Estimates for ideal, clean interfaces

Ga(010) on rutile-type TiO2(101) | estimated r2SCAN+rVV10 (remark: this method failed a lab check: a work of adhesion's change between two substrates) | work of separation: 0.9 J/m²